ML estimates for known or invented materials

- CuLi6Cl8 (space group Pm): ML-r²SCAN me* 10.0 m₀
- ZnNa2SiSe3S (space group Cm): ML-r²SCAN me* 0.28 m₀
- Ce2K2S5 (space group Cmce): ML-r2SCAN+rVV10 me* 21.5 m₀
- Ni5Cs6F16 (space group Cmce): ML-r2SCAN+U me* 30 m₀
- Ga3InGe2Te2 (space group P-1): ML-r2SCAN, without spin-orbit coupling, over all directions me* 0.068 m₀
- MgRbF3 (space group Pm-3m): ML-r²SCAN me* 0.49 m₀
- BiAlF6 (space group P42/mcm): ML-r²SCAN me* 0.93 m₀
- Pb2O(CO3) (space group P212121): ML-r²SCAN me* 1.21 m₀
- SnZn2GeN4 (space group Pmn21): ML-HSE06 with spin-orbit coupling where it matters, over all directions me* 0.165 m₀
- USr2Rb3Te6 (space group C2/m): ML-r2SCAN+rVV10 me* 5.4 m₀
- Ho2Se2(GeSe3) (space group Cmcm): ML-r²SCAN me* 0.46 m₀
- Ba3Sb2O6 (space group C2/m): ML-r²SCAN me* 0.61 m₀
- Au4CaI3Cl3 (space group P2/c): ML-r2SCAN+rVV10 me* 0.62 m₀
- Cu4Ga3AlF24 (space group I-4m2): ML-r2SCAN+rVV10 me* 4.1 m₀
- MnZn3In2S8 (space group C2/m): ML-r2SCAN+rVV10 me* 1.66 m₀
- MoNd2O6 (space group I41/acd): ML-r²SCAN me* 4.1 m₀